Estimated by a model fitted to DFT

When W occupying one Hf site in the first coordination shell of one Ta atom in place of a host Hf atom in monoclinic HfO2 is calculated with ML-predicted HSE06 (remark: shallow levels aren't counted), the -2/-3 level relative to the VBM is 5.52 eV.
When Li substituting for Si as a nearest neighbour of one O atom in an interstitial position in beta-Si3N4 is calculated with surrogate HSE06 (remark: shallow levels aren't counted), the 0/-1 thermodynamic level (from VBM) is 1.17 eV.
We ran estimated HSE06 on Na on the Al sublattice with an extra K atom between lattice sites as its nearest neighbour in α-Al2O3 [R-3c] (remark: shallow levels aren't counted) and found that its E(0/-1) − E_VBM is 1.21 eV.
When the nearest-neighbour configuration of F on the C sublattice and Bi occupying one C site in 4H-SiC [P63mc] is calculated with ML-estimated HSE06 (remark: shallow levels aren't counted), the transition level for +2/0 relative to the VBM is 2.18 eV.
When the Y_Si substitutional defect directly beside a single Li interstitial in α-quartz SiO2 is calculated with ML-predicted HSE06 (remark: shallow levels aren't counted), the (+2/+1) level measured from the valence band maximum is 0.17 eV.